A fitted model's guesses for possibly hypothetical materials (not simulated directly)

ML-r²SCAN+rVV10 run on glassy Si-Ta-O-N (cation ratio Si:Ta = 80:20, N/(N+O) = 0.19) (remark: a learned potential made the glass) finished: elastic modulus = 91 GPa
ML-r²SCAN+rVV10 run on Im-3m Ta(110) on C2/c YNbO4(010) (remark: this method failed a lab check) finished: W_sep = 1.92 J/m2
ML-r2SCAN meta-GGA run on monoclinic Tl2CeO3 [C2/m] finished: hole effective mass m_h* = 1.07 m_0
ML-r²SCAN+rVV10 run on monoclinic Lu2SnO4 [P2/c], evaluated at temperature T = 300 K finished: lattice contribution to thermal conductivity in the isotopically pure limit = 4.7 W/m-K
ML-r²SCAN+rVV10 run on tetragonal Ba2Cu3GaIn4 [P-4m2] finished: ΔH_f = -0.32 eV per atom
ML-r²SCAN+rVV10 run on Pb(100)/BiOBr monolayer finished: unrelaxed work of adhesion = 0.27 J/m2
ML-r2SCAN meta-GGA run on LuWN4 [Pbam], temperature: 300 finished: mean κ_lat at 300 K with no phonon–isotope scattering (r2SCAN phonon BTE) = 8.7 W/m-K
ML-r2SCAN meta-GGA run on orthorhombic Cs15Ga2B3O15 [Pbam] finished: effective mass of electrons = 0.51 m_0
ML-r²SCAN+rVV10 run on orthorhombic GdHfTaO6 [Pna2_1] finished: bulk elastic modulus = 188 GPa
ML-HSE06 + SOC run on CdTe0.625Se0.375/GaSb heterojunction (substrate: MgSe0.25Te0.75(110)) (remark: this method failed a lab check) finished: barrier height for holes going from CdSe0.375Te0.625 to GaSb = -0.95 eV
an ML model of a dielectric-dependent hybrid + SOC run on KNb0.5Ta0.5O3/Sr0.5Pb0.5Sn0.5Ti0.5O3 heterojunction (substrate: La0.5Bi0.5Al0.5Sc0.5O3(001)) (remark: this method failed a lab check) finished: barrier height for holes going from KTa0.5Nb0.5O3 to Sr0.5Pb0.5Sn0.5Ti0.5O3 = -1.00 eV
ML-r2SCAN meta-GGA run on monoclinic Au8Si [Cm] finished: predicted electronic band gap = 0.00 eV
ML-r²SCAN with HSE06 band edges run on Lu3Ga5O12 garnet, lutetium self-interstitial, growth conditions most conducive to defect formation (remark: further charges may be stable) finished: formation energy (E_F = E_g/2) = 3.44 eV
ML-HSE06 + SOC run on CdTe0.1875S0.8125/Ga0.0625In0.9375As heterojunction (substrate: GaP(110)) (remark: this method failed a lab check) finished: barrier height for electrons going from CdS0.8125Te0.1875 to In0.9375Ga0.0625As = -0.06 eV
ML-r²SCAN+rVV10 run on glassy SeS (atomic ratio Se:S = 60:40) (remark: a learned potential made the glass) finished: elastic modulus = 10.6 GPa
ML-r2SCAN meta-GGA run on (112) tetragonal Lu7Hf3Ga7O12 surface [P-4m2] finished: WF = 3.16 eV
ML-HSE06 hybrid DFT run on orthorhombic HfO2 [Pnma], titanium incorporated on the hafnium sublattice (remark: further charges may be stable) finished: (+1/0) level relative to the valence band maximum = 0.26 eV
an ML model of the study of adsorption in HSE06+D4 (starting from r²SCAN's structures) run on (111) tetragonal ScNbPd6 surface [P4/mmm] finished: CH3 adsorption energy (HSE06+D4) = 0.03 eV
ML-r²SCAN+rVV10 run on rhombohedral RaSc2(NO3)2F2 [R-3m] finished: effective mass of electrons = 4.8 m_0
ML-r2SCAN meta-GGA run on a-SiO2/a-HfO2 (oxide layer: 75% Ba + 25% Lu) (remark: a learned potential made the glass; this method failed a lab check; the HfO2 is largely crystalline) finished: change in threshold voltage = -1.128 V
ML-r2SCAN meta-GGA run on monoclinic Sc2HfNbN4 [P2/m] finished: Drude plasma frequency = 5.70 eV
ML-r2SCAN meta-GGA run on cubic Co2SnO4 [Fd-3m], neutral vacancy on the tin sublattice, at the Sn-rich extreme finished: defect formation energy = 5.37 eV
ML-r²SCAN+rVV10 run on BaO(110) covered by CoAl(110) (remark: this method failed a lab check) finished: W_sep = 1.30 J/m2
ML-HSE06 hybrid DFT run on triclinic Al2SiSb4Se4O7 [P1] finished: predicted electronic band gap = 2.01 eV